Estimates for ideal, clean interfaces

| crystal | method | remark | work of separation [J/m²] |
|---|---|---|---|
| P4/mmm TiAl(110) on P-3m1 MgI2(01-11) | surrogate r2SCAN+rVV10 | this method failed a lab check: work of separation | 0.71 |
| Rh(100)/BaI2(101) | surrogate r2SCAN+rVV10 | this method failed a lab check: work of separation | 1.12 |
| Pm-3m YPt3(100) on Cmcm VB(010) | surrogate r2SCAN+rVV10 | - | 6.19 |
| CaSe(100)/TmOI(001) | surrogate r2SCAN+rVV10 | - | 0.23 |
| Mo2B(001)/YRh2(100) | surrogate r2SCAN+rVV10 | - | 4.61 |
| MgCu2(100)/Zr3Te(100) | surrogate r2SCAN+rVV10 | - | 2.49 |
| Ru2Si(010)/Zr(10-10) | surrogate r2SCAN+rVV10 | - | 4.5 |
| TiSi(001)/Cu3Sn(021) | surrogate r2SCAN+rVV10 | - | 2.19 |
| TaP(101)/K2S3(110) | surrogate r2SCAN+rVV10 | this method failed a lab check: work of separation | 0.9 |
| Mo(110)/BaO(001) stack | surrogate r2SCAN+rVV10 | this method failed a lab check: a work of adhesion's change between two substrates | 1.36 |
| SrCO3(001)/Ca2GeO4(010) | surrogate r2SCAN+rVV10 | - | 1.28 |
| Pnma LaYO3(110) on F-43m SiC(111)A | surrogate r2SCAN+rVV10 | - | 2.98 |
| RuSi(100)/Ba2ZrO4(001) | surrogate r2SCAN+rVV10 | - | 1.15 |
| Pd3Sn(100)/PdTe(10-10) | surrogate r2SCAN+rVV10 | - | 2.21 |
| P63/mmc Ta2AlC(0001) on C2/c GdNbO4(110) | surrogate r2SCAN+rVV10 | this method failed a lab check: work of separation | 1.77 |
| HfGe2(010)/LuPd(110) | surrogate r2SCAN+rVV10 | - | 2.67 |